{"formula": "Ac16CrBa15O48(010) surface", "sg": "P1", "xc": "ML-DFT (r2SCAN)", "surface energy [J m-2]": 0.70}
{"formula": "Sc2Sb3Ge4", "sg": "Pnma", "xc": "ML-DFT (r2SCAN)", "shear modulus [GPa]": 43.5}
{"formula": "CoAl(110)–SrMoO3(110) (cubic perovskite type) interface", "xc": "ML-r²SCAN+rVV10", "remark": "this method failed a lab check", "W_sep [J m-2]": 2.07}
{"formula": "Fe(100)/SnS monolayer", "xc": "ML-r²SCAN+rVV10", "ideal work of separation (unrelaxed) [J m-2]": 3.11}
{"formula": "CuBe2AlS4(102) surface", "sg": "I-42m", "xc": "ML-DFT (r2SCAN)", "ionization potential (IP) [eV]": 5.67}
{"formula": "Ag5ZnGa6(40-1) surface", "sg": "C2/m", "xc": "ML-DFT (r2SCAN)", "surface energy [J m-2]": 0.62}
{"formula": "Ni3RhSi4", "sg": "Pm", "xc": "ML-DFT (r2SCAN)", "bulk elastic modulus [GPa]": 188}
{"formula": "Cs2LiTmCl6", "sg": "Fm-3m", "xc": "ML-DFT (r2SCAN)", "hole effective mass mp* [m0]": 2.09}
{"formula": "SrMg2Sb2(0001) with a NaCl(100) overlayer", "xc": "ML-r²SCAN+rVV10 with HSE06 band edges", "barrier height for holes going from NaCl to SrMg2Sb2 [eV]": -4.64}
{"formula": "Sc3CoC4/GaP(110) Schottky junction", "xc": "ML-r²SCAN with HSE06 band edges", "remark": "this method failed a lab check", "barrier height ΦBn [eV]": 1.05}
{"formula": "SrCuSbOSe2", "sg": "P21/m", "case": "dysprosium replacing strontium (DySr), at the defect's most favorable μ limit", "xc": "ML-r²SCAN with HSE06 band edges", "remark": "further charges may be stable", "formation energy for EF in the middle of the band gap [eV]": 1.30}
{"formula": "LaInO3/BaZrxSn1−xO3 (x = 0.5) interface on a (001) CaZr0.75Ti0.25O3 substrate", "xc": "an ML model of a dielectric-dependent hybrid + SOC", "remark": "this method failed a lab check", "barrier height for holes going from LaInO3 to BaZr0.5Sn0.5O3 [eV]": 0.81}
{"formula": "CH4N6", "sg": "P21/c", "case": "boron replacing carbon (BC)", "xc": "an ML model of the study of a defect (r²SCAN, against HSE06's band edges)", "remark": "further charges may be stable", "defect formation energy E_f (EF at midgap, most favorable chemical potentials) [eV]": 1.14}
{"formula": "Tl2MoS6", "sg": "Pbcn", "case": "(010) surface", "xc": "ML-DFT (r2SCAN)", "ionization potential (IP) [eV]": 5.12}
{"formula": "RbZn2AlTe4", "sg": "P3121", "case": "temperature: 300", "xc": "ML-DFT (r2SCAN)", "lattice contribution to the thermal conductivity at 300 K (directional average, single isotope per element, r2SCAN + BTE) [W m⁻¹ K⁻¹]": 0.87}
{"formula": "Ce3Ni2Ga2", "sg": "Pbcm", "xc": "ML-DFT (r2SCAN)", "predicted VBM–CBM gap [eV]": 0.00}